The numbers that follow are not calculations or measurements: all are machine-learned estimates of what the specified method would give. Some random noise has been added.

As for an interface holding 9.0e14 atoms/cm² of Si between Re (0001) and MgWO4 (-111) (wolframite type) (remark: not checked against measurements), the film-substrate work of separation (including relaxation, with the impurity remaining on the surface where it is more stable) with surrogate r²SCAN comes out at 1.0 J/m2.
Modelling the (Fe$_{Si}$ + S$_{Ge}$) complex in zinc-blende GeSi (F$\bar{4}$3m, #216, an ordered alloy) with surrogate HSE, one finds that the E$_{bind}$ for neutral defects (> 0 is attractive) is 2.5 eV.
Note that the surrogate HSE binding energy for neutral defects (isolated defects minus complex) for Cd on Ge's site next to F on Ge's site in diamond-cubic Ge (Fd-3m) is about 1.77 eV.
The attachment energy (one extra neutral interstitial joining a neutral cluster, positive if bound) obtained with surrogate HSE for a single Sc interstitial added to a monovacancy with three Ge substituted in its first shell in diamond cubic Si (Fd-3m) is 2.9 eV.
The entry for the Ta (110)/Ta2O5 (100) (B-type pentoxide type) boundary decorated with Al at a dose of 7.5e14 cm^-2 (remark: not checked against measurements) records the surrogate r²SCAN relaxed work of separation (cost per unit area of detaching the film, with the impurity on the more favourable face) as about 1.0 J/m2.
Next is NaF (001) (rock salt type) covered first with 11.5 atoms of C per square nanometre and then with Au (001) (remark: not checked against measurements), where surrogate r²SCAN puts the impurity-modified work of separation at 0.09 J/m2.
Using surrogate r²SCAN, we find that the relaxed work of separation (cost per unit area of detaching the film, with the impurity on the more favourable face) for Rh (111)/LiF (110) (rock salt type) with H at a coverage of 0.23 ML between film and substrate (remark: not checked against measurements) is 0.3 J/m2.
In this work, the neutral-interstitial binding energy for an extra Cl atom between lattice sites attached to the vacancy-centred Sn4V cluster in diamond cubic Si (Fd-3m) at the surrogate HSE level is 1.82 eV.
What does surrogate r²SCAN give for the work of separation (relaxed separated slabs minus the joined interface, per unit area, with the impurity on its preferred side) of the Cu (111)/Ta-terminated Ta2N (0001) (ε-Fe2N type) stack with 2.8e14 atoms/cm² of B between the layers (remark: not checked against measurements)? 3.8 J/m2.
Surrogate HSE puts the pair binding energy (> 0 is attractive) for neutral defects for a Zn–vacancy defect pair (Zn$_{Hf}$–V$_{Si}$) in hafnium silicate (I4$_1$/amd) at 2.8 eV.
